Estimated by a model fitted to DFT

crystal	space group	case	functional	remark	result
germanium	-	As at a site normally held by Ge as a nearest neighbour of a single K atom replacing Ge	ML-predicted HSE06	shallow levels aren't counted	energy of the 0/-1 transition above the valence band top 0.45 eV
bixbyite Sc2O3	-	single Zr atom replacing Sc next to C on the O sublattice	ML-estimated HSE06	-	Fermi-level-dependent binding energy at the conduction band's bottom 0.26 eV
baddeleyite (ZrO2)	-	Sr in place of one Zr atom next to a Cu interstitial	ML-predicted HSE06	-	charge-conserving binding energy for Sr_Zr(0) + Cu_i(+2) → Sr_Zr–Cu_i(+2) 0.25 eV
wurtzite AlN	-	Mn in place of one Al atom beside La substituting for Al	ML-HSE06	shallow levels aren't counted	CBM-referenced depth of ε(0/-1) 3.05 eV
bulk hexagonal BN	-	B_N-P_N pair	ML-HSE06	-	binding energy of the complex formed via B_N(-2) + P_N(0) → B_N–P_N(-2) 0.69 eV
4H-SiC	-	Be_Si-Ga_C complex	ML-estimated HSE06	-	binding energy of the +2 complex 2.95 eV
wurtzite ZnO	P63mc	first-neighbour pair formed by S substituting for O and the C_O substitutional defect	estimated HSE06	-	binding energy evaluated at the conduction band's bottom 0.24 eV
alpha-Al2O3	-	complex of substitutional C on the O sublattice and a Cl_i interstitial	estimated HSE06	shallow levels aren't counted	+5/+3 charge-state transition energy above the VBM 1.15 eV
α-GaN	-	Ge_Ga-Mn_Ga complex	estimated HSE06	shallow levels aren't counted	energy of the +1/0 transition below the conduction band bottom 2.03 eV
monoclinic HfO2	P21/c	substitutional C on the O sublattice paired with Fe at a Hf site	ML-estimated HSE06	-	pair binding energy for a Fermi level at the conduction band's bottom -1.16 eV
B1 MgO	-	carbon in place of one oxygen atom paired with an extra, interstitial sodium atom	ML-HSE06	-	defect-pair binding energy for C_O(-2) + Na_i(+1) → C_O–Na_i(-1) 1.4 eV
HfZrO4	Pc	N interstitial [+1], ordered ferroelectric	surrogate r2SCAN	-	kinetic barrier to long-range diffusion 1.18 eV
Y3Al5O12	-	I on interstitial sites with charge +1, garnet	estimated r2SCAN	-	diffusion barrier 1.11 eV
zinc-blende AlAs	-	nearest-neighbour configuration of an interstitial Mn atom and a single Ni atom replacing Al	ML-predicted HSE06	shallow levels aren't counted	energy of the +1/0 transition below the conduction band bottom 1.36 eV
HfSiO4	I41/amd	nearest-neighbour pair of interstitial Na and a single Hf interstitial	ML-predicted HSE06	-	fixed-charge binding energy for Hf_i(-2) + Na_i(+1) → Hf_i–Na_i(-1) 1.96 eV
hexagonal La2O3	P-3m1	Cu_La-Si_La complex	ML-HSE06	shallow levels aren't counted	(-3/-5) level measured from the valence band maximum 5.21 eV
silicon	-	complex of an iron atom at an interstitial site and an iron interstitial	ML-predicted HSE06	-	binding energy for all-neutral constituents 0.35 eV
ZnTe	F-43m	As_Te-W_Zn complex	ML-predicted HSE06	-	binding energy (positive if they attract) (between neutral defects) 1.5 eV
Cu2O	Pn-3m	migration of interstitial Sn, cuprite, charge 0	ML-estimated r2SCAN	-	migration enthalpy 0.56 eV
sphalerite-type CdTe	-	substitutional Ba on the Cd sublattice paired with N replacing a Te atom	surrogate HSE06	-	Fermi-level-dependent binding energy at the valence band's top 0.54 eV
In0.5Ga0.5As, with In and Ga in alternate (001) planes (the real alloy is mostly random)	-	Mg_Ga substitution paired with a rhenium atom occupying a gallium site	ML-estimated HSE06	-	binding energy with pair and constituents neutral 0.75 eV
sinoite (Si2N2O)	-	1NN complex of one Mg atom in place of a host Si atom with Se at a site normally held by O	ML-HSE06	-	energy released by the reaction Mg_Si(0) + Se_O(+1) → Mg_Si–Se_O(+1) 3.47 eV
crystalline InGaZnO4, with Ga and Zn ordered in rows	-	Hf atom occupying a Zn site paired with Sb replacing a Ga atom	ML-estimated HSE06	-	complex binding energy, Hf_Zn(+2) + Sb_Ga(+2) + 2 e⁻ → Hf_Zn–Sb_Ga(+2) -0.73 eV
β-Ga2O3	C2/m	sulfur in place of one oxygen atom next to a sodium atom at an interstitial site	ML-predicted HSE06	-	binding energy with the Fermi level at the conduction band's bottom 0.03 eV